According to ML-HSE06, Fe3Cu9RuN2 in C222 has a predicted E_gap of 0.00 eV.

According to ML-HSE06, Tl3Np3ZrS8 in Pmma has a predicted E_gap of 1.12 eV.

According to ML-HSE06, C14H15Cl2ZnN3 in P-1 has a predicted E_gap of 3.83 eV.

According to ML-HSE06, PbMnO3 (lead manganite) in Pnma has a predicted E_gap of 1.27 eV.

According to ML-HSE06, NaLiYNpTe2Se2 in P2/m has a predicted E_gap of 1.26 eV.

At the ML-HSE06 level, Mg2InAsN4 in Pc shows a predicted E_gap of 3.10 eV.

At the ML-HSE06 level, Na4Y8Np3PaS24 in R3 shows a predicted E_gap of 1.85 eV.

At the ML-HSE06 level, KY(SO4)2 (potassium yttrium sulfate) in Pnma shows a predicted E_gap of 7.73 eV.

At the ML-HSE06 level, Pr3Ni3Sb4 in I-43d (remark: 4f levels left out) shows a predicted E_gap of 0.00 eV.

At the ML-GW (G0W0 from r2SCAN) level, In4C in R-3m shows a predicted E_gap of 0.29 eV.

According to ML-HSE06, SrCaTi2O6 in C2/c has a predicted E_gap of 5.74 eV.

According to ML-QSGW, K4YNp3O12 in C2/m has a predicted E_gap of 4.25 eV.

At the ML-HSE06 level, Ge2OS3 in Cmm2 shows a predicted E_gap of 3.35 eV.

At the ML-HSE06 level, Li2MnHfO4 in I-4m2 shows a predicted E_gap of 3.26 eV.

According to ML-HSEsol, Hg11Mn6CaSe6S12 in P1 has a predicted E_gap of 1.07 eV.

According to ML-HSE06, Cd3BeS4 in R3m has a predicted E_gap of 2.42 eV.

At the ML-HSE06 level, MoMn2As4 in C2/m shows a predicted E_gap of 0.00 eV.

At the ML-HSE06 level, Np2TaSn4Bi2Te12 in I-4m2 shows a predicted E_gap of 0.00 eV.

At the ML-HSE06 level, CsVO2(PO3)2 in P212121 shows a predicted E_gap of 3.18 eV.

At the ML-HSE06 level, CH3O3PSn in P21/c shows a predicted E_gap of 5.00 eV.

At the ML-HSE06 level, FeIn15Si16O48 in P31m shows a predicted E_gap of 2.30 eV.

At the ML-HSE06 level, ErPaO4 in I41/a (remark: 4f levels left out) shows a predicted E_gap of 4.84 eV.

According to ML-HSE06, Na3PuO5F in P-1 has a predicted E_gap of 2.98 eV.

According to ML-HSE06, SrPd2Al9 in P6/mmm has a predicted E_gap of 0.00 eV.